Estimated by a model fitted to DFT

According to ML-r²SCAN+rVV10, Pm-3m MgPd(110) on I4/mmm TiAl3(112) has a work of separation of 2.78 J m⁻².